Formula; Space group; Theory; ΔE_f [eV per atom]
Na5PaO5; C2/m; ML-r²SCAN; -2.35
Ba2MgAlN3; P-1; ML-r²SCAN; -0.92